Estimates, from a fitted model

# ML-estimated volume per atom [Å³]; ML-estimated Young's modulus E [gigapascals]; ML-estimated Debye temperature [K]; ML-estimated melting point [kelvin]
Gd2Bi: 30.0, 72, 180, 1900
As1 C2 Ca1 S9: 24.3, 20, 210, 640
As2 H3 Na1 O7: 11.19, 55, 360, 650
As6 Ba1 H16 N4 O18: 11.18, 31, 300, 610
Br14 I6 Mn4 Na3 Rb9: 36.4, 17, 130, 740
Cs1.88Rb0.12CdBr4: 39.7, 14, 110, 770
PrNi0.45Rh2.55B: 14.71, 150, 290, 1700
Al2 Ca1 Ga3: 19.90, 77, 320, 940